Estimates for ideal, clean interfaces

[ML-predicted r²SCAN+rVV10] hexagonal MoTe2(0001) deposited on CaZn2As2(0001): work of separation = 0.41 J/m2
[ML-predicted r²SCAN+rVV10] ZrPtGe(001) deposited on Bi2O2Se(101) (remark: this method failed a lab check: work of separation): work of separation = 1.48 J/m2
[ML-predicted r²SCAN+rVV10] Nb3Ge(100) deposited on GeSb2Te4(0001) (remark: this method failed a lab check: work of separation): work of separation = 2.27 J/m2
[ML-predicted r²SCAN+rVV10] Li2PdO2(001) deposited on Ca2Ge(100): work of separation = 1.17 J/m2
[ML-predicted r²SCAN+rVV10] P-6m2 MoP(0001) on P-6m2 GaSe(0001) (remark: this method failed a lab check: work of separation): work of separation = 1.57 J/m2
[ML-predicted r²SCAN+rVV10] SrRuO3(010) deposited on Au2O3(010) (remark: this method failed a lab check: work of separation): work of separation = 1.88 J/m2
[ML-predicted r²SCAN+rVV10] FePd(101) deposited on NbTe4(111): work of separation = 1.7 J/m2
[ML-predicted r²SCAN+rVV10] Ni3S2(21-31) deposited on LaCuOS(101) (remark: this method failed a lab check: work of separation): work of separation = 1.11 J/m2
[ML-predicted r²SCAN+rVV10] CoSn2(100) deposited on SrF2(111) (remark: this method failed a lab check: work of separation): work of separation = 0.26 J/m2
[ML-predicted r²SCAN+rVV10] P63/mmc InGaO3(0001) on F-43m TiCoSb(110): work of separation = 2.2 J/m2
[ML-predicted r²SCAN+rVV10] YNi2(100) deposited on BaTe3(001) (remark: this method failed a lab check: work of separation): work of separation = 2.72 J/m2
[ML-predicted r²SCAN+rVV10] Au(111) deposited on NaI(110) (remark: this method failed a lab check: work of separation): work of separation = 0.56 J/m2
[ML-predicted r²SCAN+rVV10] MgSiN2(120) deposited on ZnRh2O4(111): work of separation = 2.89 J/m2
[ML-predicted r²SCAN+rVV10] Hf5Al3N(10-11) deposited on InS(010) (remark: this method failed a lab check: work of separation): work of separation = 2.64 J/m2
[ML-predicted r²SCAN+rVV10] P-4m2 AlGaAs2(112) [zincblende (110)] on P4/nmm LaOF(100): work of separation = 1.55 J/m2
[ML-predicted r²SCAN+rVV10] hexagonal NbN(10-10) deposited on NbSe2(0001): work of separation = 0.64 J/m2
[ML-predicted r²SCAN+rVV10] Cu(100) deposited on V6Si5(011): work of separation = 3.02 J/m2
[ML-predicted r²SCAN+rVV10] Pm-3m HfRu(110) on P63/m Si3N4(10-10) (remark: this method failed a lab check: work of separation): work of separation = 3.7 J/m2
[ML-predicted r²SCAN+rVV10] La(111) bonded to NiGe(111) (remark: this method has passed no lab check, and failed one on pairs that react): work of separation = 2.7 J/m2
[ML-predicted r²SCAN+rVV10] Fm-3m TiN(100) on Im-3m Ra(110): work of separation = 0.8 J/m2
[ML-predicted r²SCAN+rVV10] Pm-3m SmRh(100) on P63/mcm Nb5N6(10-10): work of separation = 3.96 J/m2
[ML-predicted r²SCAN+rVV10] CoO(100) deposited on MgGeP2(001): work of separation = 0.72 J/m2
[ML-predicted r²SCAN+rVV10] Bi2Te2S(0001) deposited on Ag2BaSnSe4(010): work of separation = 0.25 J/m2
[ML-predicted r²SCAN+rVV10] GdTaO4(001) deposited on TlCl(100): work of separation = 0.35 J/m2
[ML-predicted r²SCAN+rVV10] TaO2(101) deposited on Nb5Ge3(110): work of separation = 2.91 J/m2
[ML-predicted r²SCAN+rVV10] TaB2(10-11) deposited on tetragonal ZrO2(100) (remark: this method failed a lab check: work of separation): work of separation = 1.6 J/m2
[ML-predicted r²SCAN+rVV10] TaB2(10-11) deposited on ZrNi3(10-10): work of separation = 4.24 J/m2
[ML-predicted r²SCAN+rVV10] SrHg(110) deposited on ZnAs(010) (remark: this method failed a lab check: work of separation): work of separation = 1.43 J/m2
[ML-predicted r²SCAN+rVV10] CaTi2O4(010) deposited on Cu2ZnSiS4(110) (remark: this method failed a lab check: work of separation): work of separation = 1.31 J/m2
[ML-predicted r²SCAN+rVV10] R-3m PtCoO2(0001) on Im-3m V(110): work of separation = 7.94 J/m2
[ML-predicted r²SCAN+rVV10] CoAl(110) bonded to CaMoO4(112) (remark: this method failed a lab check: a work of adhesion's change between two substrates): work of separation = 0.82 J/m2
[ML-predicted r²SCAN+rVV10] TiIr3(100) deposited on Pt(110): work of separation = 5.92 J/m2